However they are worded, all statements below give machine-learned estimates of the named method's results, not calculations or measurements. Some random noise has been added.

The estimated HSE result for the overall cluster binding energy (all species neutral, positive when more stable than the fully separated parts) of a monovacancy with one S and two Be substituted in its first shell in α-germanium is 3.9 eV.
The interfacial work of separation that estimated r²SCAN assigns to Sn(100) in contact with ruthenium diboride-structured OsB₂(210) across an interface containing 1.17 ML of S (remark: not checked against measurements) is 0.3 J/m2.
Note on an extra Co atom between lattice sites in the interfacial region of Ti₂Cu₃/Si(110) (remark: an idealized interface): best-site segregation energy with estimated r²SCAN is -2.4 eV.
In the case of Ag(111) on fluorite-structured NiSi₂(111) with Cl at a dose of 1.2e15 cm^-2 trapped beneath the film (remark: this method has passed no lab check, and failed one on pairs that react), the work of separation (relaxed, with the impurity staying on whichever surface gives the lower energy) from estimated r²SCAN+rVV10 is 1.64 J/m2.
For Al(111) on molybdenum disilicide-structured MoSi₂(001) with 0.42 ML of Mg between them (remark: not checked against measurements), the work of separation after relaxation expected from estimated r²SCAN is about 1.35 J/m2.
Using estimated r²SCAN, we find that the work of separation (relaxed separated slabs minus the joined interface, per unit area, with the impurity on its preferred side) for an overlayer of Au(111) on FeSi-structured RhSi(001) with H impurities at 1.2e15 cm⁻² at the buried interface (remark: not checked against measurements) is 0.5 J/m2.
Density functional theory with estimated r²SCAN puts the energy of segregation (dopant at the optimal interface site minus dopant in the semiconductor) for an interstitial Li atom at the plane of contact between Tm (hcp) and SiGe(110) (remark: an idealized interface) at -0.51 eV.
This section concerns the B-on-Si substitution at the interface of Si(111) with an overlayer of V₃Pd (remark: an idealized interface), whose segregation energy in estimated r²SCAN is -0.4 eV.
System: Sb on the Si sublattice at the boundary between Si(111) and a film of Zr₅Ge₃ (Mn5Si3 type) (remark: an idealized interface); functional: estimated r²SCAN; dopant segregation energy (best interface site relative to the semiconductor interior, negative if the interface is preferred): -1.4 eV.
For the separation energy per unit area (after relaxation, impurity kept on the side that minimizes the energy) for the Pt(111)/andalusite-structured Al₂SiO₅(001) junction incorporating O at a coverage of 0.41 ML (remark: not checked against measurements), the estimated r²SCAN value is 0.57 J/m2.
Applied to an interface between a-Ga₀.₉Al₀.₁O₁.₅ and Si(001) containing a substitutional Sb atom (remark: an idealized interface; a learned potential made the glass), estimated r²SCAN gives the interface segregation energy as about -0.6 eV.
